Surrogate-model predictions

## ZrO2 [P42/nmc], In migration by the interstitial mechanism, tetragonal, charge +1
estimated r2SCAN meta-GGA results
migration barrier: 1.38 eV